Learned estimates of DFT results for real and hypothetical materials

ML-r2SCAN+rVV10 with HSE06 band edges run on Rh (111) bonded to ThO2 (110) finished: Schottky barrier Φn = 3.48 eV
ML-hybrid DFT (HSE06) run on BaLi4P2 in #166, Co atom occupying a Li lattice site (Co_Li) (remark: further charges may be stable) finished: (-1/0) acceptor level above the valence band = 1.44 eV